Learned estimates of DFT results for materials that may not exist (not calculations):

ZrNbWN5 in Pmmn, at 300 K | ML-r2SCAN | phonon frequency below which 90% of the heat is carried: 213 cm^-1
La3CoInSe7 in P6_3, hexagonal, at T = 300 K | ML-r2SCAN | phonon frequency below which 90% of the heat is carried: 81 cm^-1
HfSn2GeO8 in Pnma, orthorhombic, at T = 300 K | ML-r2SCAN | phonon frequency below which 90% of the heat is carried: 204 cm^-1
V3O7F in P31m, trigonal, at T = 300 K | ML-r2SCAN | phonon frequency below which 90% of the heat is carried: 353 cm^-1
CdGaF5 in I-4, tetragonal, at T = 300 K | ML-r2SCAN | phonon frequency below which 90% of the heat is carried: 176 cm^-1
BaTiTeO6 in P312, trigonal, at T = 300 K | ML-r²SCAN+U | phonon frequency below which 90% of the heat is carried: 195 cm^-1
BaLaOF3 in P4/nmm, at 300 K | ML-r2SCAN | phonon frequency below which 90% of the heat is carried: 202 cm^-1
FeTi3F15 in R-3c, rhombohedral, at T = 300 K | ML-r²SCAN+U | phonon frequency below which 90% of the heat is carried: 329 cm^-1
ErPtSb in F-43m, at 300 K | ML-r2SCAN | phonon frequency below which 90% of the heat is carried: 113 cm^-1
Ta2Nb4O15 in C222_1, orthorhombic, at T = 300 K | ML-r2SCAN | phonon frequency below which 90% of the heat is carried: 255 cm^-1
MgZnCd2Se4 in P1, triclinic, at T = 300 K | ML-r²SCAN+rVV10 | phonon frequency below which 90% of the heat is carried: 67.5 cm^-1
In2ONF in Ibca, orthorhombic, at T = 300 K | ML-r2SCAN | phonon frequency below which 90% of the heat is carried: 205 cm^-1
Lu5V2O12 in C2, monoclinic, at T = 300 K | ML-r²SCAN+U | phonon frequency below which 90% of the heat is carried: 137 cm^-1
Ag2HgSnTeS3 in P1, triclinic, at T = 300 K | ML-r2SCAN | phonon frequency below which 90% of the heat is carried: 102 cm^-1
Pm2Mg2Zn3Se4O4 in Amm2, orthorhombic, at T = 300 K | ML-r2SCAN | phonon frequency below which 90% of the heat is carried: 214 cm^-1
Zr2As2Se6 in P2_1/c, monoclinic, at T = 300 K | ML-r²SCAN+rVV10 | phonon frequency below which 90% of the heat is carried: 94 cm^-1
Mg2ZnGeSe2S2 in Pmn2_1, orthorhombic, at T = 300 K | ML-r2SCAN | phonon frequency below which 90% of the heat is carried: 107 cm^-1
CdIn4Sb4Se in R3m, at 300 K | ML-r²SCAN+rVV10 | phonon frequency below which 90% of the heat is carried: 63.9 cm^-1
SrSiF6 in P-1, triclinic, at T = 300 K | ML-r²SCAN+rVV10 | phonon frequency below which 90% of the heat is carried: 398 cm^-1
BaMn2Se3 in Cmcm, orthorhombic, at T = 300 K | ML-r²SCAN+rVV10 | phonon frequency below which 90% of the heat is carried: 146 cm^-1
NaTlCd2Te4 in I-42m, tetragonal, at T = 300 K | ML-r²SCAN+rVV10 | phonon frequency below which 90% of the heat is carried: 55.0 cm^-1
RaPo in P6_3/mmc, hexagonal, at T = 300 K | ML-r2SCAN | phonon frequency below which 90% of the heat is carried: 62.2 cm^-1
NaCuBeSnSe4 in I-4, tetragonal, at T = 300 K | ML-r²SCAN+rVV10 | phonon frequency below which 90% of the heat is carried: 85 cm^-1
La5Al5B2O18 in I4/mcm, at 300 K | ML-r2SCAN | phonon frequency below which 90% of the heat is carried: 331 cm^-1